Approximate values from a learned model for possibly hypothetical materials.

monolayer ZrSe3 on NbS2 was studied in ML-r2SCAN+rVV10 with HSE06 band edges (remark: this method failed a lab check), where its electron barrier height equals 1.1 eV.
The (111) surface of La2MnGe4 (Amm2) was studied in ML-r2SCAN meta-GGA, where its surface energy σ equals 0.9 J m⁻².
zirconium manganese oxide (Zr$_2$Mn$_2$O$_7$) (Fd$\bar{3}$m) was studied in ML-r2SCAN+U, where its formation enthalpy equals -2.9 eV/atom.
BaSrZr$_2$TiZnN$_6$ (R$\bar{3}$m) was studied in ML-r2SCAN meta-GGA (remark: without LO-TO splitting), where its top zone-centre optical mode equals 687 cm⁻¹.
Within ML-HSE06 hybrid DFT, RbKSbF$_5$ (Cmcm) is found to have an ε$_s$ of 7.
amorphous La61Si14Ti14Bi11 oxide was studied in ML-r2SCAN with HSE06's shift (remark: a learned potential made the glass; this method failed a lab check), where its predicted Tauc bandgap E$_g$ equals 4.2 eV.
Within ML-HSE06 + spin-orbit coupling, the junction between gallium arsenide and In$_{0.4375}$Al$_{0.375}$Ga$_{0.1875}$As, strained to AlAs$_{0.6875}$Sb$_{0.3125}$ (001) (remark: this method failed a lab check) is found to have a valence band offset ΔE$_v$ (positive if lower in the second layer) of 0.3 eV.
Within ML-r2SCAN+rVV10, nickel (111) deposited on tantalum carbide (001) (rock salt structure) (remark: this method failed a lab check) is found to have a work of separation W$_{sep}$ of 3.4 J m⁻².
the junction between AlP$_{0.4375}$Sb$_{0.5625}$ and In$_{0.4375}$Al$_{0.5625}$As, strained to InP (001) was studied in ML-HSE06 + spin-orbit coupling (remark: this method failed a lab check), where its conduction band offset ΔE$_c$ (positive if lower in the first layer) equals -0.1 eV.
Cu$_3$O$_2$(SO$_4$) (P2$_1$) (temperature: 300) was studied in ML-r2SCAN meta-GGA, where its lattice contribution to the thermal conductivity at room temperature (directional average, single isotope per element, r2SCAN + BTE) equals 1.5 W/m-K.
Pt on H-terminated diamond(001) was studied in ML-r2SCAN with HSE06 band edges (remark: this method failed a lab check), where its electron barrier height equals 4.9 eV.
In0.5Ga0.5As/AlAs on Ge(110) was studied in ML-HSE06 + spin-orbit coupling (remark: this method failed a lab check), where its conduction band offset ΔE$_c$ (positive if lower in the first layer) equals 0.4 eV.
Within ML-HSE06 hybrid DFT, Ba2HoCu3O7 (Pmmm) (remark: 4f levels left out) is found to have a predicted energy band gap of 0.0 eV.
Within ML-r2SCAN meta-GGA, a Sc$_3$Zn gate electrode on amorphous zirconia, interfacial oxygen 7 nm⁻² (remark: a learned potential made the glass; this method failed a lab check) is found to have an EWF of 3.5 eV.
Within ML-HSE06 hybrid DFT, Pm on Mg's site in MgBeS2 (P-4m2) (remark: further charges may be stable; 4f levels left out) is found to have a trap level E$_t$ − E$_v$ (+1/0) of 3.6 eV.
the PrRh6Ag4(11-22) surface (P-6m2) was studied in ML-r2SCAN meta-GGA, where its surface energy σ equals 1.5 J m⁻².
K2RbNa6Sb3Se12 (P4212) was studied in ML-r2SCAN+rVV10, where its formation enthalpy equals -1.0 eV/atom.
Within ML-r2SCAN meta-GGA, a crystalline IrTc gate electrode on amorphous hafnium oxide, interfacial oxygen 4.5 nm⁻² (remark: a learned potential made the glass; this method failed a lab check) is found to have an EWF of 5.1 eV.
Li$_2$Ti$_3$Pd$_2$IrY$_3$ (Imm2) was studied in ML-HSEsol (remark: without LO-TO splitting), where its top zone-centre optical mode equals 410 cm⁻¹.
Within ML-r2SCAN+rVV10, a hexagonal Ta$_2$GaC (0001)/orthorhombic arsenic pentoxide (100) junction (remark: this method failed a lab check) is found to have a work of separation W$_{sep}$ of 5.5 J m⁻².
Within ML-r2SCAN meta-GGA, LiCu$_3$Re$_6$Te$_3$Se$_6$S$_2$ (R$\bar{3}$c) is found to have a bulk modulus K of 38 GPa.
Within ML-r2SCAN+rVV10, a-Si$_{0.448}$B$_{0.403}$N$_{0.149}$:H (33 at.% H, density 2.820 g/cm³) (remark: a learned potential made the glass) is found to have a formation energy of 0.1 eV/atom.
a-IGTO (Sn:In:Ga = 47:36:17) was studied in ML-r2SCAN+rVV10 (remark: a learned potential made the glass), where its density equals 6.5 g/cm^3.
Sb on Te's site in ZnInSbTe (R3m) was studied in ML-HSE06 hybrid DFT (remark: further charges may be stable), where its trap level E$_t$ − E$_v$ (0/-1) equals 0.0 eV.